Q: What does ML-r2SCAN+rVV10 with HSE06 band edges give for Cmc21 Sr2Nb2O7(010) on I-42d CuInSe2(101)?
A: The VBO (Sr₂Nb₂O₇ − CuInSe₂) is -2.5 eV.